# A fitted model's guesses for real and hypothetical materials (not first-principles results)

CuSbTe in I41md by ML-GGA-PBEsol -> bulk resistivity at room temperature 47 μΩ-cm